## amorphous Ta59Hf41 oxide
ML-r²SCAN+rVV10 results
remark: a learned potential made the glass
density ρ: 8.32 g/cm3

## NaTl2YF6 in Fm-3m
ML-r2SCAN results
bulk modulus: 46.6 GPa

## Nb2Au2C in P-3m1, no. 164
ML-r2SCAN results
intraband plasma frequency: 4.81 eV

## amorphous Ga6Ge7S87
an ML model of a learned potential results
density ρ: 2.21 g/cm3

## SiO2/HfO2 (amorphous, oxide dipole layer with W/Lu = 75/25)
ML-r2SCAN results
remark: a learned potential made the glass; this method failed a lab check; the HfO2 is largely crystalline
ΔV_T: -0.123 V

## ZnMnS2 in R-3m, no. 166
ML-HSE06 with spin-orbit coupling where it matters, averaged at 300 K, over all directions results
direction-averaged hole mass from HSE06: 0.64 mₑ

## C2/m NbSb2(001) on 4H SiC(10-10)
ML-r²SCAN+rVV10 with HSE06 band edges results
remark: this method failed a lab check
n-type barrier height: 1.63 eV

## Ba5Sc2FeW2O14 in P2_1/m, no. 11
ML-r²SCAN+U results
m_h*: 4.6 mₑ

## Ba5Hf4S13 in I4/mmm, no. 139
ML-HSE06 results
predicted energy gap: 1.33 eV

## a-HfSiO4 with a Nb3Y overlayer
ML-r2SCAN results
remark: a learned potential made the glass
work per unit area to separate the interface without relaxation: 2.46 J m⁻²

## AgInW2O8 in P2/c, no. 13
ML-r2SCAN results
total (electronic + ionic) dielectric constant: 14.3

## amorphous Mg60Si40 oxynitride with 11% N
ML-HSE06 results
remark: a learned potential made the glass
predicted band gap E_g including band-tail states: 4.42 eV